Task: estimate the ML-r2SCAN+rVV10 shifted to the HSE06 gap result for monoclinic Cs8K7NaS7Te (space group P21, no. 4).
Answer: reciprocal dispersive power 12.2

Task: estimate the ML-r2SCAN + SOC result for triclinic As7Ba3Ga2PTh3 (space group P-1, no. 2).
Answer: spin-splitting coefficient αCB 0.0000 eV Å

Q: What does ML-DFT-r2SCAN give for orthorhombic Al2BeGaGeN5 (space group Cmc21, no. 36)?
A: The ρ is 4.51 g/cm³.

Task: estimate the ML-DFT-r2SCAN result for orthorhombic Al3LaMgO7 (space group Cmme, no. 67).
Answer: highest polar longitudinal optical phonon frequency 971 1/cm

Task: estimate the ML-DFT-r2SCAN result for tetragonal Cr2MoZr (space group P4/mmm, no. 123).
Answer: DOS(EF) 0.79 per eV per atom

Q: What does ML-DFT-r2SCAN give for orthorhombic Mg2N3Nb (space group Ccc2, no. 37)?
A: The frequency of the strongest IR mode is 632 1/cm.

Q: What does ML-r2SCAN with HSE06 band edges give for the Ni5Ga3/β-Ga2O3(100) metal-semiconductor junction (remark: this method failed a lab check)?
A: The p-type barrier height is 3.76 eV.

Q: What does ML-DFT-r2SCAN give for orthorhombic BaLaMn2P2Zn2 (space group Cmmm, no. 65)?
A: The elastic stiffness C33 is 97 GPa.

Task: estimate the ML-r2SCAN+U result for TiNb3CrPt8O24 (space group C2/m).
Answer: net spin moment 0.032 μ_B/atom

Q: What does ML-r2SCAN with HSE06 band edges give for YRh on Ge(111) (remark: this method failed a lab check)?
A: The p-type barrier height is 0.25 eV.

Q: What does ML-r2SCAN+rVV10 shifted to the HSE06 gap give for TaBrI3 (space group C2/m)?
A: The predicted excess of the optical onset over the energy gap is 0.176 eV.

Q: What does ML-DFT-r2SCAN give for rhombohedral Mo7Ti (space group R-3m, no. 166)?
A: The smallest principal value of unscreened ħω_p is 6.39 eV.